Machine-learning estimates, not calculations

According to surrogate r2SCAN+rVV10, P63/mmc Ru(10-11) on P-6m2 MoP(10-11) has a work of separation (WoS) of 4.88 J/m². At the surrogate r2SCAN+rVV10 level, L12 CuAu$_{3}$(100) on tetragonal HfO$_{2}$(100) (remark: this method failed a lab check: work of separation) shows a work of separation (WoS) of 1.11 J/m². According to surrogate r2SCAN+rVV10, cubic YPd$_{3}$(100) on orthorhombic SrHfO$_{3}$(101) (remark: this method failed a lab check: work of separation) has a work of separation (WoS) of 2.46 J/m². According to surrogate r2SCAN+rVV10, trigonal La$_{2}$O$_{3}$(0001) on tetragonal CdSiAs$_{2}$(110) has a work of separation (WoS) of 0.71 J/m². At the surrogate r2SCAN+rVV10 level, orthorhombic CoB(210) on tetragonal XeF$_{2}$(101) (remark: this method failed a lab check: work of separation) shows a work of separation (WoS) of 1.97 J/m². According to surrogate r2SCAN+rVV10, cubic Cu$_{3}$Au(100) on orthorhombic V$_{2}$C(110) has a work of separation (WoS) of 4.07 J/m². At the surrogate r2SCAN+rVV10 level, I41/amd Zr9S2(001) on P-62m Pt2Ge(10-10) shows a work of separation (WoS) of 4.84 J/m². According to surrogate r2SCAN+rVV10, fcc Pd(100) on MoSi2-type TaNi$_{2}$(110) has a work of separation (WoS) of 4.75 J/m². According to surrogate r2SCAN+rVV10, Pm-3m Ni3Si(111) on Pm-3m HfIr3(111) has a work of separation (WoS) of 4.62 J/m². According to surrogate r2SCAN+rVV10, hexagonal La(0001) on TiSi$_{2}$(001) [Fddd] has a work of separation (WoS) of 2.68 J/m². According to surrogate r2SCAN+rVV10, rock salt-structured TiN(110) covered by Al(111) (remark: this method has passed no lab check, and failed one on pairs that react) has an interfacial cleavage energy of 2.82 J/m². At the surrogate r2SCAN+rVV10 level, hexagonal TaB$_{2}$(0001) on ilmenite-type CaSnO$_{3}$(01$\bar{1}$2) (remark: this method failed a lab check: work of separation) shows a work of separation (WoS) of 2.65 J/m². At the surrogate r2SCAN+rVV10 level, hcp Er(0001) on monoclinic Ir$_{4}$Si$_{5}$(001) shows a work of separation (WoS) of 4.2 J/m². At the surrogate r2SCAN+rVV10 level, fcc Au(110) on fcc Rh(111) shows a work of separation (WoS) of 3.06 J/m². According to surrogate r2SCAN+rVV10, rhombohedral As(0001) on hexagonal Ru(0001) has a work of separation (WoS) of 2.12 J/m². At the surrogate r2SCAN+rVV10 level, orthorhombic Ir$_{3}$Si$_{4}$(100) on tetragonal Cu$_{2}$ZnGeSe$_{4}$(001) (remark: this method failed a lab check: work of separation) shows a work of separation (WoS) of 1.23 J/m².